an ML model of a dielectric-dependent hybrid + spin-orbit coupling gives Ba0.5Pb0.5TiO3/PbTi0.75Ge0.25O3 on PrScO3(001) (remark: this method failed a lab check) a conduction band offset Ec(second layer) − Ec(first layer) of 0.07 eV.

an ML model of a dielectric-dependent hybrid + spin-orbit coupling predicts that the junction between β-Ga₁.₇₅Al₀.₂₅O₃ and β-Ga₂O₃, coherently strained to (010)-oriented β-Al₁.₂₅Ga₀.₇₅O₃ (remark: this method failed a lab check) has a conduction band offset Ec(second layer) − Ec(first layer) of -0.27 eV.

an ML model of a dielectric-dependent hybrid + spin-orbit coupling predicts that the junction between Na₀.₅K₀.₅SbO₃ and Sr₀.₅Ba₀.₅HfO₃, coherently strained to (001)-oriented La₀.₅Y₀.₅ScO₃ (remark: this method failed a lab check) has a conduction band offset Ec(second layer) − Ec(first layer) of 3.95 eV.

an ML model of a dielectric-dependent hybrid + spin-orbit coupling gives the junction between La₀.₅Y₀.₅Al₀.₅In₀.₅O₃ and K₀.₅Ag₀.₅Nb₀.₂₅Sb₀.₇₅O₃, coherently strained to (001)-oriented BiScO₃ (remark: this method failed a lab check) a conduction band offset Ec(second layer) − Ec(first layer) of -3.31 eV.